Compound	Symmetry	System	Theory	Result
W2Se3O	R3m, no. 160	temperature: 300	ML-r2SCAN+rVV10	mean lattice thermal conductivity with one isotope of each element at 300 K by the Boltzmann equation in r2SCAN 50 W/(m K)
AlZn2AgTe3S	P21/m	-	ML-r2SCAN+rVV10	mean lattice thermal conductivity with one isotope of each element at 300 K by the Boltzmann equation in r2SCAN 1.52 W/(m K)
C14H8O4	P21/c	-	ML-DFT (r2SCAN)	mean lattice thermal conductivity with one isotope of each element at 300 K by the Boltzmann equation in r2SCAN 2.15 W/(m K)
GdTlIn2Te5Se2	P-1, no. 2	T/K = 300	ML-r2SCAN+rVV10	isotopically pure lattice thermal conductivity 0.43 W/(m K)
YCdO4	P2_1/c, no. 14	T/K = 300	ML-DFT (r2SCAN)	isotopically pure lattice thermal conductivity 3.7 W/(m K)
Nd2SiO4Se	Pbcm	at 300 K	ML-DFT (r2SCAN)	isotopically pure lattice thermal conductivity 2.64 W/(m K)
ZrPtGe	F-43m, no. 216	temperature: 300	ML-r2SCAN+D4	mean lattice thermal conductivity with one isotope of each element at 300 K by the Boltzmann equation in r2SCAN 18.1 W/(m K)
KAuS	Cmcm, no. 63	T/K = 300	ML-r2SCAN+rVV10	isotopically pure lattice thermal conductivity 1.50 W/(m K)
CsMgAlP2	Cccm	temperature: 300	ML-DFT (r2SCAN)	mean lattice thermal conductivity with one isotope of each element at 300 K by the Boltzmann equation in r2SCAN 4.1 W/(m K)
Al2H3F3	P1, no. 1	T/K = 300	ML-r2SCAN+U	isotopically pure lattice thermal conductivity 18.3 W/(m K)
K2InPSe2S5	P1, no. 1	-	ML-r2SCAN+rVV10	mean lattice thermal conductivity with one isotope of each element at 300 K by the Boltzmann equation in r2SCAN 0.43 W/(m K)
TaRhGe	F-43m	at 300 K	ML-DFT (r2SCAN)	isotopically pure lattice thermal conductivity 32.2 W/(m K)
CuInMo2O8	C2/c, no. 15	-	ML-DFT (r2SCAN)	mean lattice thermal conductivity with one isotope of each element at 300 K by the Boltzmann equation in r2SCAN 3.3 W/(m K)
Pr2ZnSiAg2H2S6	C2/c, no. 15	temperature: 300	ML-r2SCAN+rVV10	mean lattice thermal conductivity with one isotope of each element at 300 K by the Boltzmann equation in r2SCAN 0.96 W/(m K)
CuInSnS4	I-4	at 300 K	ML-DFT (r2SCAN)	isotopically pure lattice thermal conductivity 6.7 W/(m K)
Ca2Y4MoAsO12	P1, no. 1	T/K = 300	ML-r2SCAN+U	isotopically pure lattice thermal conductivity 3.20 W/(m K)
Li2Ni(SeO4)2·2H2O	P-1	at 300 K	ML-r2SCAN+U	isotopically pure lattice thermal conductivity 2.70 W/(m K)
Ac2GeO4(CO3)	P-1, no. 2	T/K = 300	ML-DFT (r2SCAN)	isotopically pure lattice thermal conductivity 1.76 W/(m K)
Al3S3Br2Cl	P2_1, no. 4	temperature: 300	ML-DFT (r2SCAN)	mean lattice thermal conductivity with one isotope of each element at 300 K by the Boltzmann equation in r2SCAN 1.30 W/(m K)
Sr2BeZrS5	Cmc21	at 300 K	ML-r2SCAN+rVV10	isotopically pure lattice thermal conductivity 2.08 W/(m K)
potassium vanadyl phosphate (KVO(PO4))	P4/n, no. 85	T/K = 300	ML-r2SCAN+U	isotopically pure lattice thermal conductivity 2.69 W/(m K)
BaAl4O7	Pmn2_1, no. 31	T/K = 300	ML-DFT (r2SCAN)	isotopically pure lattice thermal conductivity 2.50 W/(m K)
SiAg14Se2S7	Cc, no. 9	-	ML-r2SCAN+rVV10	mean lattice thermal conductivity with one isotope of each element at 300 K by the Boltzmann equation in r2SCAN 0.267 W/(m K)
HgInGaSe2S2	C2, no. 5	temperature: 300	ML-DFT (r2SCAN)	mean lattice thermal conductivity with one isotope of each element at 300 K by the Boltzmann equation in r2SCAN 1.48 W/(m K)
RaAu2O4	I4_132, no. 214	T/K = 300	ML-DFT (r2SCAN)	isotopically pure lattice thermal conductivity 7.1 W/(m K)
MgNi4O8	R-3m	at 300 K	ML-r2SCAN+U	isotopically pure lattice thermal conductivity 31.4 W/(m K)
Pb2CuGaO4	P2_1/c, no. 14	T/K = 300	ML-r2SCAN+U	isotopically pure lattice thermal conductivity 1.18 W/(m K)
CdGa2SiSb4	P2_1, no. 4	temperature: 300	ML-r2SCAN+rVV10	mean lattice thermal conductivity with one isotope of each element at 300 K by the Boltzmann equation in r2SCAN 9.1 W/(m K)
blossite (copper(II) pyrovanadate)	-	T/K = 300	ML-DFT (r2SCAN)	isotopically pure lattice thermal conductivity 1.23 W/(m K)
KZn2(BS3)Br2	R32, no. 155	T/K = 300	ML-DFT (r2SCAN)	isotopically pure lattice thermal conductivity 0.56 W/(m K)
Cu2GaYO4	P-3m1, no. 164	T/K = 300	ML-r2SCAN+U	isotopically pure lattice thermal conductivity 8.5 W/(m K)
MgBe4Se5	Pca2_1, no. 29	T/K = 300	ML-r2SCAN+rVV10	isotopically pure lattice thermal conductivity 25.3 W/(m K)